Y2Ir3AgAl4 (space group P-4m2) by ML-r²SCAN → lowest-energy plasmon 16.1 eV
trigonal Mg<sub>7</sub>Cd<sub>5</sub>O<sub>12</sub> (space group No. 164) by ML-DD-r²SCANH with spin-orbit coupling → energy by which the lowest direct gap exceeds the band gap with the DD-r2SCANH functional 0.050 eV
tetragonal MgCd<sub>2</sub>ZnS<sub>4</sub> (space group No. 82) by ML-r²SCAN+rVV10 shifted to the HSE06 gap → birefringence Δn at 589 nm 0.0086
monoclinic Nd<sub>2</sub>Bi<sub>2</sub>S<sub>3</sub>F<sub>6</sub> (space group No. 12) by ML-HSE06 → R (below E<sub>g</sub>) 0.158